Values estimated by a neural network for possibly hypothetical materials (not first-principles results):

| Crystal | Space group | Functional | Result |
|---|---|---|---|
| Rb4Ba3Bi7O21 | No. 146 | ML-r2SCAN+rVV10 | predicted band gap 0.0 eV |
| GeSi2Te5 | No. 12 | ML-r2SCAN+rVV10 and PBEsol | electronic permittivity 12 |